A fitted model's guesses for known or invented materials (not first-principles results)

ML-r²SCAN run on Ca2ZrGeSi2O10 (P-1) finished: static dielectric constant ε_0 = 13.7
ML-r2SCAN+rVV10 run on amorphous Zr49Ti30La21 oxide (remark: a learned potential made the glass) finished: formation energy relative to the pure elements = -3.62 eV atom⁻¹
ML-r²SCAN run on LiAu(IO3)4 (P21/c) finished: effective mass of holes = 8.4 m0
an ML model of a dielectric-dependent hybrid with spin–orbit coupling run on β-Al0.75Ga1.25O3/β-Al1.5In0.5O3 on β-Ga2O3(001) (remark: this method failed a lab check) finished: hole barrier from the first layer into the second layer = 0.21 eV
ML-HSE06 run on NaLaSn (F-43m), (110) surface, from the bulk band edges finished: ionisation energy = 3.40 eV
ML-r2SCAN+rVV10 with HSE06 band edges run on monolayer ZrSe3 on Ag(100) (remark: this method failed a lab check) finished: Schottky barrier to the conduction band = 0.33 eV
ML-r²SCAN run on amorphous SiO2/HfO2 stack with an oxide layer whose cations are 75% indium and 25% molybdenum (remark: a learned potential made the glass; this method failed a lab check; the HfO2 is largely crystalline) finished: change in threshold voltage = -0.157 V
an ML model of a dielectric-dependent hybrid with spin–orbit coupling run on junction between β-In0.5Al1.5O3 and β-Al0.75In0.5Ga0.75O3 (substrate: β-Ga2O3(010)) (remark: this method failed a lab check) finished: electron barrier from the first layer into the second layer = -0.87 eV
ML-r²SCAN run on YCrB (P4/nmm) finished: formation energy per atom = -0.24 eV atom⁻¹
ML-r2SCAN with HSE06 band edges run on Ba2ScTaO6 (Fm-3m), Ti atom occupying a Ta lattice site (Ti_Ta), in the growth regime where the defect forms most readily (remark: further charges may be stable) finished: defect formation energy at mid-gap = -0.50 eV
ML-r²SCAN run on Ir3P2 (P-3m1) (remark: without LO-TO splitting) finished: ω_max(Γ) = 416 cm^-1
ML-r2SCAN with HSE06's shift run on amorphous Sn48Si28Se14Te10 (remark: a learned potential made the glass; this method failed a lab check) finished: predicted E_g (Tauc) = 0.34 eV
ML-r²SCAN run on BaMgCo2Si2 (P-3m1) finished: formation energy per atom = -0.31 eV atom⁻¹
ML-r²SCAN run on MnTiSe2(20-21) slab (P-3m1) finished: surface energy per unit area = 0.60 J m-2
ML-r2SCAN+rVV10 with HSE06 band edges run on HfSe3 (001)/GaP (110) junction finished: hole barrier from the film into the substrate = -0.22 eV
ML-r2SCAN+rVV10 with HSE06 band edges run on Ba3TiS5 (001)/CsPbCl3 (100) junction finished: hole barrier from the film into the substrate = 0.34 eV